CaIO₆Tl (#149)
functional: ML-r2SCAN
CB1–CB2 separation: 3.40 eV